{"formula": "Nb2CdS4 in bilayer form", "xc": "ML-r2SCAN+rVV10", "remark": "this method failed a lab check", "work of separation [J m-2]": 0.39}